Surrogate-model predictions

Calculations on a complex of substitutional S on the O sublattice and W in place of one Ga atom in β-Ga2O3 with surrogate HSE06 (remark: shallow levels aren't counted) yield a position of the +1/0 level above the VBM of 3.38 eV.

With surrogate HSE06, we obtain for a gallium atom occupying a strontium site beside substitutional boron on the strontium sublattice in tetragonal SrTiO3 (remark: shallow levels aren't counted) a transition level above valence band (-1/-2) of 3.19 eV.

With ML-predicted HSE06, we obtain for the nearest-neighbour pair of S on the Si sublattice and the Mn interstitial in c-Si (remark: shallow levels aren't counted) a ε(+1/0) referenced to the valence band edge of 1.03 eV.

With ML-HSE06, we obtain for Na on Ga's site next to P on N's site in wurtzite GaN (P63mc) (remark: shallow levels aren't counted) a -1/-2 level relative to the VBM of 1.87 eV.

Calculations on a single H interstitial adjacent to a single K atom replacing B in h-BN (P63/mmc) with surrogate HSE06 (remark: shallow levels aren't counted) yield a transition level above valence band (0/-1) of 1.59 eV.

Calculations on the As-on-Al substitution and one N atom in place of a host O atom on neighbouring sites in α-Al2O3 (R-3c) with ML-HSE06 (remark: shallow levels aren't counted) yield a transition level above valence band (0/-1) of 4.75 eV.

With surrogate HSE06, we obtain for the nearest-neighbour configuration of Sc at a site normally held by Zr and W at a site normally held by Zr in monoclinic ZrO2 (P21/c) (remark: shallow levels aren't counted) an energy of the +2/+1 transition above the valence band top of 0.25 eV.

With ML-HSE06, we obtain for arsenic at a gallium site paired with a Sc_Ga substitution in zinc-blende GaAs (F-43m) (remark: shallow levels aren't counted) a position of the +2/+1 level above the VBM of 0.47 eV.

Calculations on Mo on Hf's site next to a vacancy of Hf in polar orthorhombic HfO2 with surrogate HSE06 (remark: shallow levels aren't counted) yield a -7/-8 ionization level above the VBM of 5.73 eV.

Calculations on the first-neighbour pair formed by N at an interstitial site and substitutional Ta on the Ti site in anatase (TiO2) with ML-HSE06 (remark: shallow levels aren't counted) yield a transition level above valence band (+3/+2) of 2.06 eV.

Calculations on the Ge_Si-Zn_Si pair in alpha-quartz SiO2 (P3221) with surrogate HSE06 (remark: shallow levels aren't counted) yield a transition level above valence band (0/-1) of 1.86 eV.

With estimated HSE06, we obtain for the Ag-on-Ca substitution in the first coordination shell of the Zr_Ca substitutional defect in α-CaF2 (remark: shallow levels aren't counted) a ε(+2/+1) − E_V of 1.53 eV.